Estimates, from a fitted model

> what's the room-temperature ML-estimated Young's modulus of Ti$_{1.98}$Ir$_{0.02}$CS?
280 gigapascals

> what's the room-temperature ML-estimated lattice constant c of Ce$_2$Ni$_2$Y (P4/mbm, #127)?
6.17 Å

> what's the room-temperature ML-estimated thermal conductivity of TiIn$_2$HgTe$_4$S$_2$?
0.38 W/m·K

> what's the room-temperature ML-estimated band gap of Cs$_2$Sr$_3$(P$_2$O$_7$)$_2$?
7.03 eV

> what's the room-temperature ML-estimated Debye temperature of Sr$_5$CoP$_2$F$_7$?
390 K

> what's the room-temperature ML-estimated Debye temperature of K$_2$Sb$_3$S$_3$?
170 K

> what's the room-temperature ML-estimated Debye temperature of B6Ni12Sm?
500 K

> what's the room-temperature ML-estimated elastic constant c12 of Yb$_{0.9}$La$_{0.1}$Al$_3$ (Pm$\bar{3}$m, #221)?
30 GPa